Estimated by a model fitted to DFT

compound & functional & remark & result \\
\hline
hexagonal Co(10$\bar{1}$1) on top of Al(110) & estimated r2SCAN+rVV10 & - & interface separation energy 3.5 J m⁻² \\
FeAs$_2$(010) on top of B(10$\bar{1}$1) & estimated r2SCAN+rVV10 & - & interface separation energy 2.6 J m⁻² \\
Pm-3m ThRh3(111) on P63/mmc TaS2(0001) & estimated r2SCAN+rVV10 & - & interface separation energy 2.4 J m⁻² \\
Rh(001) on B-ended W2B(001) (CuAl2 structure) & estimated r2SCAN+rVV10 & this method has passed no lab check, and failed one on pairs that react & work of interfacial separation per unit area 5.4 J m⁻² \\
VIr$_3$(100) on top of CaHBr(001) & estimated r2SCAN+rVV10 & this method failed a lab check: work of separation & interface separation energy 0.8 J m⁻² \\
Ba$_3$SnO(110) on top of BaMoO$_4$(001) & estimated r2SCAN+rVV10 & this method failed a lab check: work of separation & interface separation energy 0.6 J m⁻² \\
CuGaS$_2$(101) on top of GdNbO$_4$(110) & estimated r2SCAN+rVV10 & - & interface separation energy 0.9 J m⁻² \\
ZnGa$_2$O$_4$(001) with a Mo(110) overlayer & estimated r2SCAN+rVV10 & this method failed a lab check: a work of adhesion's change between two substrates & work of interfacial separation per unit area 1.8 J m⁻² \\
NiGe(111) with a Sb(0001) overlayer & estimated r2SCAN+rVV10 & this method has passed no lab check, and failed one on pairs that react & work of interfacial separation per unit area 0.9 J m⁻² \\
Ga(100) on top of ZnCl$_2$(100) & estimated r2SCAN+rVV10 & this method failed a lab check: work of separation & interface separation energy 0.6 J m⁻² \\
NiTe$_2$(0001) on top of hexagonal NbN(10$\bar{1}$0) & estimated r2SCAN+rVV10 & - & interface separation energy 0.5 J m⁻² \\
Im-3m K(100) on R-3 BaSnF6(01-12) & estimated r2SCAN+rVV10 & this method failed a lab check: work of separation & interface separation energy 0.8 J m⁻² \\